CsGeON in #26 was studied in ML-HSE, where its predicted band gap equals 3.95 eV.
Within ML-r²SCAN, F dissolved in Cu at 500 K is found to have a free energy of segregation to grain boundaries of -0.97 eV.
P on Si's site in RuSi in P213 was studied in ML-r2SCAN with HSE06 band edges (remark: further charges may be stable), where its transition level above valence band (+1/0) equals 0.69 eV.
Within ML-r²SCAN, amorphous Ge$_{29}$Sb$_9$Te$_{62}$ (remark: a learned potential made the glass) is found to have a static dielectric constant of 34.2.
Within ML-r²SCAN, Zn$_2$GeO$_4$ in #62 is found to have a mean linear thermal expansion at 300 K of 3.3 ppm/K.
Within ML-r2SCAN+rVV10, Bi$_2$Cu$_2$S$_5$ in #60 is found to have a formation energy of -0.29 eV per atom.
Within ML-r²SCAN, Ti$_3$Ge in #223 is found to have a mean linear thermal expansion at 300 K of 9.5 ppm/K.
Within ML-HSE, TiSnF6 in Fm-3m is found to have an electronic permittivity of 2.48.
Within ML-DD-r2SCANH with spin-orbit coupling, MgCd4Se5 in I-4 is found to have a predicted band gap of 2.29 eV.
UTi$_2$AgAu in #187 was studied in ML-HSE, where its predicted band gap equals 0.00 eV.
a cubic NaCl(100)/tetragonal HgCdTe$_2$(001) [zincblende (100)] heterostructure was studied in ML-r2SCAN+rVV10 with HSE06 band edges, where its valence offset (film less substrate) equals -2.81 eV.
CaTiO$_3$ in #167 was studied in ML-GW (G0W0@r2SCAN), where its predicted band gap equals 4.10 eV.